Learned estimates of DFT results (not simulated directly).

With ML-r²SCAN+rVV10, we obtain for the (210) surface of IrGe (Pnma, no. 62) a specific surface energy of 1.86 J/m².
With ML-r²SCAN, we obtain for the (0001) surface of TlGdSe2 (P63/mmc, no. 194) a specific surface energy of 0.21 J/m².
With ML-r²SCAN, we obtain for CaZn5Ga3Sb3N12 (R3, no. 146) an ε_elec from r2SCAN of 6.46.
With ML-r²SCAN, we obtain for La5Au2Bi (I4/mcm, no. 140) a shear modulus of elasticity of 15.1 GPa.
With ML-r²SCAN+rVV10, we obtain for KGaAs4 (Pnma, no. 62) a shear modulus of elasticity of 24.5 GPa.
With ML-HSE, we obtain for AlIn2F5 (Fddd, no. 70) a predicted bandgap of 2.41 eV.
With ML-r²SCAN+rVV10 with HSE06 band edges, we obtain for Ta(110) on In2O3(110) (bixbyite structure) a φ_Bn of -0.61 eV.
With ML-r²SCAN+rVV10, we obtain for amorphous Si44H43N13 at 1.798 g/cm³ (remark: a learned potential made the glass) a formation energy per atom of -0.13 eV atom⁻¹.
With ML-r²SCAN, we obtain for NaTl2Sb3S3O6 (Pmm2, no. 25) a static ε_r of 31.4.
Calculations on a-(ZrO2)0.88(MgO)0.12 with ML-r²SCAN with HSE06's shift (remark: a learned potential made the glass; this method failed a lab check) yield a predicted optical band gap (Tauc) of 5.13 eV.
With ML-r²SCAN+rVV10, we obtain for PdMo2O8 (C2/m, no. 12) a static ε_r of 11.6.
With ML-r²SCAN with HSE06 band edges, we obtain for a neodymium substitutional on barium in BaAl2O(BO3)2 (R32, no. 155) (at the allowed chemical potentials that minimize its formation energy) (remark: further charges may be stable) a ΔH_f (E_F = E_VBM + E_g/2) of 0.51 eV.